Estimates for ideal, clean interfaces

1. P6/mmm NbAu2(11-20)/Im-3m Mo(110): ML-predicted r²SCAN+rVV10 W_sep 4.9 J/m^2